Estimated by a model fitted to DFT

Bi on Si's site next to Pd on Si's site in diamond cubic Si (Fd-3m) was studied in ML-HSE06, where its pair binding energy (Bi_{Si}^+ + Pd_{Si}^- -> (Bi_{Si}–Pd_{Si})^0, energy released on pairing) equals 0.57 eV. The H_{i}-P_{Si} associate in α-quartz SiO2 (P3_221, #154) was studied in ML-estimated HSE06, where its pair binding energy (P_{Si}^- + H_{i}^- -> (P_{Si}–H_{i})^2-, energy released on pairing) equals 0.09 eV. Within ML-predicted HSE06, Sn on Ga's site next to interstitial vanadium (V, which isn't a vacancy) in wurtzite GaN (P63mc) is found to have a pair binding energy (Sn_{Ga}^+ + vanadium_{i}^0 -> (Sn_{Ga}–vanadium_{i})^+, energy released on pairing) of 0.19 eV. The Vac_{O}-C_{Mg} associate in rocksalt MgO was studied in estimated HSE06, where its pair binding energy (C_{Mg}^2+ + Vac_{O}^0 -> (C_{Mg}–Vac_{O})^2+, energy released on pairing) equals 1.12 eV. The Zr_{Hf}-Sr_{Hf} associate in monoclinic ZrHfO4 (Pc, #7) (atomically ordered alloy) was studied in ML-HSE06, where its pair binding energy (neutral defects, energy released on pairing) equals 0.09 eV. The Sn_{Al}-C_{O} associate in α-Al2O3 was studied in ML-estimated HSE06, where its pair binding energy (neutral defects, energy released on pairing) equals 3.95 eV. Within ML-predicted HSE06, the Li_{i}-Na_{Si} associate in zincblende SiGe (atomically ordered alloy) is found to have a pair binding energy (neutral defects, energy released on pairing) of 1.63 eV. The K_{i}-Si_{C} associate in diamond (C) was studied in ML-estimated HSE06, where its pair binding energy (neutral defects, energy released on pairing) equals -0.19 eV. Within ML-predicted HSE06, the Vac_{O}-Ga_{In} associate in bixbyite In2O3 is found to have a pair binding energy (Ga_{In}^0 + Vac_{O}^2+ -> (Ga_{In}–Vac_{O})^2+, energy released on pairing) of 0.49 eV. Within surrogate HSE06, the Cl_{i}-Mn_{Ga} associate in beta-Ga2O3 is found to have a pair binding energy (Mn_{Ga}^- + Cl_{i}^0 -> (Mn_{Ga}–Cl_{i})^-, energy released on pairing) of 0.56 eV. The Vac_{P}-Li_{Ga} associate in zincblende GaP (F-43m, #216) was studied in ML-predicted HSE06, where its pair binding energy (Li_{Ga}^2- + Vac_{P}^+ -> (Li_{Ga}–Vac_{P})^-, energy released on pairing) equals 1.67 eV. N on C's site next to Zn on C's site in 4H-SiC (P63mc) was studied in ML-estimated HSE06, where its pair binding energy (N_{C}^+ + Zn_{C}^- -> (N_{C}–Zn_{C})^0, energy released on pairing) equals 0.89 eV. The Vac_{Ga}-Lu_{Ga} associate in monoclinic ZnGaInO4 (P2/m, #10) (atomically ordered alloy) was studied in surrogate HSE06, where its pair binding energy (Lu_{Ga}^0 + Vac_{Ga}^2- -> (Lu_{Ga}–Vac_{Ga})^2-, energy released on pairing) equals 0.52 eV. The C_{O}-Al_{Ti} associate in tetragonal TiSrO3 (I4/mcm, #140) was studied in ML-predicted HSE06, where its pair binding energy (Al_{Ti}^- + C_{O}^2- -> (Al_{Ti}–C_{O})^3-, energy released on pairing) equals -0.28 eV. Within ML-HSE06, the Ga_{La}-C_{La} associate in hexagonal La2O3 is found to have a pair binding energy (C_{La}^2+ + Ga_{La}^0 -> (C_{La}–Ga_{La})^2+, energy released on pairing) of 0.7 eV. Within surrogate HSE06, the Na_{i}-Ge_{Si} associate in beta-Si3N4 is found to have a pair binding energy (Ge_{Si}^2- + Na_{i}^- -> (Ge_{Si}–Na_{i})^3-, energy released on pairing) of 0.23 eV. The Fe_{Zn}-F_{S} associate in zincblende ZnS was studied in surrogate HSE06, where its pair binding energy (p-type limit, EF = Ev, energy released on pairing) equals -0.19 eV. Within ML-predicted HSE06, the Cl_{i}-Be_{Zr} associate in m-ZrO2 is found to have a pair binding energy (Be_{Zr}^2- + Cl_{i}^- -> (Be_{Zr}–Cl_{i})^3-, energy released on pairing) of 0.66 eV. The Na_{i}-Sc_{Zn} associate in wurtzite ZnO (P6_3mc, #186) was studied in surrogate HSE06, where its pair binding energy (EF = Ev + Eg/2, energy released on pairing) equals -0.48 eV. P on O's site next to interstitial H in monoclinic HfO2 (P21/c) was studied in surrogate HSE06, where its pair binding energy (P_{O}^5+ + H_{i}^+ -> (P_{O}–H_{i})^6+, energy released on pairing) equals -0.64 eV. Within ML-estimated HSE06, the Mn_{i}-O_{Te} associate in zincblende CdTe is found to have a pair binding energy (O_{Te}^0 + Mn_{i}^+ -> (O_{Te}–Mn_{i})^+, energy released on pairing) of 0.39 eV. Within estimated HSE06, the Ni_{i}-Zn_{Mo} associate in 2H-MoS2 (P6_3/mmc, #194) is found to have a pair binding energy (Zn_{Mo}^- + Ni_{i}^+ -> (Zn_{Mo}–Ni_{i})^0, energy released on pairing) of 1.15 eV. The Be_{i}-S_{N} associate in h-BN was studied in surrogate HSE06, where its pair binding energy (S_{N}^+ + Be_{i}^0 -> (S_{N}–Be_{i})^+, energy released on pairing) equals 0.72 eV. The C_{Ge}-Ag_{Ge} associate in diamond-cubic Ge was studied in estimated HSE06, where its pair binding energy (n-type limit, EF = Ec, energy released on pairing) equals 0.63 eV. In on Al's site next to Y on Al's site in wurtzite AlN (P63mc) was studied in ML-estimated HSE06, where its pair binding energy (EF = Ev + Eg/2, energy released on pairing) equals -0.09 eV. Interstitial Cl next to interstitial H in zinc-blende GaAs (F-43m) was studied in ML-HSE06, where its pair binding energy (n-type limit, EF = Ec, energy released on pairing) equals 0.24 eV. The N_{i}-Si_{Ce} associate in cubic CeO2 was studied in ML-predicted HSE06, where its pair binding energy (Si_{Ce}^0 + N_{i}^2+ -> (Si_{Ce}–N_{i})^2+, energy released on pairing) equals 1.47 eV. Within ML-predicted HSE06, the Fe_{i}-Vac_{Si} associate in zircon-type HfSiO4 is found to have a pair binding energy (n-type limit, EF = Ec, energy released on pairing) of 0.05 eV. Within ML-HSE06, the N_{i}-Re_{W} associate in 2H-WSe2 (P6_3/mmc, #194) is found to have a pair binding energy (p-type limit, EF = Ev, energy released on pairing) of -0.4 eV. Within estimated HSE06, F on Sb's site next to Sc on Ga's site in zinc-blende GaSb (F-43m) is found to have a pair binding energy (neutral defects, energy released on pairing) of 0.87 eV. Within ML-HSE06, N on O's site next to N on O's site in rutile SnO2 (P42/mnm) is found to have a pair binding energy (N_{O}^0 + N_{O}^2+ -> (N_{O}–N_{O})^2+, energy released on pairing) of 2.69 eV. Within surrogate HSE06, B on Ga's site next to Li on Ga's site in CuAu-I ordered InGaAs2 (P-4m2) (an ordered alloy) is found to have a pair binding energy (B_{Ga}^0 + Li_{Ga}^- -> (B_{Ga}–Li_{Ga})^-, energy released on pairing) of 0.14 eV.